Approximate values: calculated results with some random noise added.

In this work, the metastable transition level below conduction band (+2/+1) for the Hᵢ-V(O) complex in rutile SnO₂ (remark: the atom fills the vacancy) at the approximate HSE level is 1.38 eV.
At the approximate HSE level, the metastable transition level below conduction band (0/-1) for the Mg(Ga)-C(N) complex in wurtzite GaN (#186) is about 2.4 eV.
Note on the N(O)-Al(Sn) complex in rutile SnO₂ (#136) (remark: Al_Sn–N_O(+3) has rearranged away from the named sites): metastable transition level below conduction band (+3/+2) with approximate HSE is 0.56 eV.
Method: approximate HSE; property: metastable transition level below conduction band (-1/-2); structure: interstitial O next to interstitial O in monoclinic ZrO2 (P21/c); value: 3.19 eV.
Estimated metastable transition level below conduction band (+5/+4) for Mg on Ti's site next to N on O's site in anatase TiO2 (I41/amd) (remark: Mg_Ti–N_O(+5) has rearranged away from the named sites; Mg_Ti–N_O(+5) may not be converged) (approximate HSE): about 0.81 eV.
